Approximate values: calculated results with some random noise added.

For an AlF3(01-12)/CdAs2O6(10-10) heterostructure, we find the approximate r2SCAN+rVV10 with HSE06 band edges CBM of AlF3 relative to CdAs2O6 to be about 5.0 eV.
If you need the association energy (neutral defects, energy cost of separating the pair) for O(i)-Ge(Ga) in monoclinic gallium oxide, approximate hybrid DFT (HSE06) gives about 1.19 eV.
Approximate r2SCAN+rVV10 with HSE06 band edges predicts the VBM of HfNBr relative to BiOCl for BiOCl on HfNBr (remark: this method failed a lab check: barrier for holes) to be about 1.04 eV.
Checked the approximate hybrid DFT (HSE06) migration barrier for 3D percolation for diffusion of the Hf(In)-V(In) complex in indium phosphide (F-43m, no. 216, zinc-blende, charge state -2) and got about 1.77 eV.
The approximate r2SCAN+rVV10 with HSE06 band edges data give the n-SBH for the Pd20Te7(11-20)/BaSe3(100) interface (remark: this method failed a lab check: a barrier's change between two metals on one substrate) as about 0.67 eV.
Turning to the Al0.75Ga0.25Sb/AlAs0.125Sb0.875 heterojunction, pseudomorphic on GaSb(001), the approximate HSE06 + SOC CBM of AlAs0.125Sb0.875 relative to Al0.75Ga0.25Sb amounts to 0.0 eV.
If you need the association energy (Sn(Si)× + Cu(i)•• ⇌ (Sn(Si)-Cu(i))••, energy cost of separating the pair) for Cu(i)-Sn(Si) in alpha-quartz silica, approximate PBE0 gives about 0.25 eV.
